Machine-learning estimates, not calculations

formula; theory; remark; work of separation per unit area [J m⁻²]
Pm-3m TiRe(110) on Fm-3m HgF2(110); ML-r2SCAN+rVV10; this method failed a lab check: work of separation; 4.25
Ti5Se4(100) on top of AlGaAs2(112) [zincblende (110)]; ML-r2SCAN+rVV10; this method failed a lab check: work of separation; 0.39